Estimates, from a fitted model

# ML-estimated Young's modulus [GPa]; ML-estimated volume per atom [Å³/atom]
ZrH<sub>4</sub>P<sub>4</sub>O<sub>10</sub> = 36 12.88
Ti0.65Hf0.0165Ta0.0935Nb0.24C (Fm-3m) = 490 10.70
Hf6P4C7N3 = 230 13.33
Ti-Cr compound Ti<sub>2</sub>Cr = 130 15.28
Pr-Ni-In compound Pr<sub>4</sub>Ni<sub>11.43</sub>In<sub>19.57</sub> (C2/m) = 110 19.43
Ta<sub>8</sub>N<sub>7</sub> (tantalum nitride) = 500 11.09
BaLa<sub>2</sub>Ti<sub>4</sub>O<sub>12</sub> (barium lanthanum titanium oxide) = 190 12.55
BaLa<sub>2</sub>Cu<sub>2</sub>O<sub>6</sub> (barium lanthanum copper oxide) = 160 13.93
Co<sub>6</sub>Ni<sub>16</sub>Ge<sub>7</sub> (cobalt nickel germanide) = 200 11.50
CuTa<sub>0.85</sub>N<sub>0.15</sub> (copper tantalum nitride) = 250 13.72
Mg<sub>2</sub>As<sub>7</sub>Rh<sub>12</sub> (P-6) = 150 14.88
TiTaNbHfPN<sub>5</sub> = 340 11.42
Ag-Pt compound Ag<sub>2</sub>Pt = 140 16.16
Ni-Sn compound Ni<sub>3</sub>Sn<sub>5</sub> = 120 18.62
H<sub>2</sub>AlN = 77 10.33
Ni<sub>3</sub>FeN<sub>0.95</sub>As<sub>0.05</sub> = 180 10.54
Ba<sub>5</sub>CaS<sub>6</sub> (barium calcium sulfide) (C2/m) = 69 30.7
Tm<sub>2</sub>CdTe<sub>4</sub> (thulium cadmium telluride) = 45 33.2
Yb<sub>0.63</sub>Sc<sub>1.37</sub>Si<sub>2</sub>O<sub>7</sub> = 200 11.89
Mn<sub>2</sub>CoP<sub>2</sub> (manganese cobalt phosphide) = 230 12.19
Mg<sub>1.97</sub>Li<sub>0.03</sub>Ge<sub>0.91</sub>Sn<sub>0.09</sub> = 100 22.1
SiNi2Ge2 = 150 13.87
Re<sub>3</sub>Si (rhenium silicide) = 350 13.90
Cr-Ga compound CrGa<sub>2</sub> = 120 14.82
Yb2Fe2C3 (C2/m) = 150 12.92
BiOPb = 40 24.4
VRu0.088C0.792 = 360 9.93
CaTi<sub>2</sub>O<sub>5</sub> (calcium titanium oxide) = 180 12.05
Ce<sub>3</sub>CoSi<sub>2</sub> (cerium cobalt silicide) = 79 23.6
Ni<sub>0.02</sub>Si<sub>0.98</sub> (nickel silicide) = 140 19.84
TmP<sub>0.99</sub>As<sub>0.01</sub>O<sub>4</sub> (I4<sub>1</sub>/amd) = 180 11.58
TiC<sub>0.9215</sub>Sb<sub>0.0485</sub> = 410 10.94